Surrogate-model predictions for real and hypothetical materials (not calculations)

When CdTe/ZnCdTe (Zn fraction 0.3125), coherently strained to (110)-oriented CdTe is calculated with ML-HSE06 with spin–orbit coupling (remark: this method failed a lab check), the valence band offset Ev(CdTe) − Ev(Zn0.3125Cd0.6875Te) is -0.06 eV.
We ran ML-r²SCAN+rVV10 on a learned potential's paths on Sb migration by the vacancy mechanism in Zr10GaSb6 [P-31m] (charge: 2, path: the easiest) and found that its E_mig is 1.60 eV.
We ran ML-r²SCAN+D3 on amorphous As0.29Sb0.26Te0.25Se0.12Ge0.08 (remark: a learned potential made the glass) and found that its estimated electronic band gap ignoring tail states is 1.09 eV.
We ran ML-HSE06 with spin–orbit coupling on In0.125Al0.875As0.75P0.25/Ge, coherently strained to (001)-oriented GaAs (remark: this method failed a lab check) and found that its conduction band offset Ec(Ge) − Ec(In0.125Al0.875As0.75P0.25) is 0.00 eV.